Surrogate-model predictions

corundum (alumina), H interstitial next to a substitutional K impurity at the Al site (H$_\text{i}$–K$_\text{Al}$); ML-estimated HSE; E$_{bind}$ for K$_\text{Al}^{×}$ + H$_\text{i}^{•}$ → (K$_\text{Al}$-H$_\text{i}$)$^{•}$ (positive if bound): 1.11 eV
diamond-cubic Ge in Fd-3m, Pt on Ge's site next to S on Ge's site; estimated HSE; E$_{bind}$ for Fermi energy at the conduction band edge (positive if bound): 1.19 eV
A-type lanthanum oxide, substitutional Mg impurity at the La site next to a substitutional F impurity at the O site (MgLa–FO); surrogate HSE; E$_{bind}$ for neutral pair from neutral constituents (positive if bound): 4.66 eV
anatase titanium dioxide in No. 141, substitutional Nb impurity at the Ti site next to a substitutional Be impurity at the Ti site (NbTi–BeTi); ML-estimated HSE; E$_{bind}$ for Be$_\text{Ti}^{•}$ + Nb$_\text{Ti}^{•}$ → (Be$_\text{Ti}$-Nb$_\text{Ti}$)$^{••}$ (positive if bound): 0.14 eV